Machine-learning estimates for known or invented materials:

[ML-r2SCAN with HSE06 band edges] La3CuGeS7 (No. 173), interstitial H (H_i), in the growth that favours it most (remark: further charges may be stable): formation energy at the VBM for charge state +1 = 0.30 eV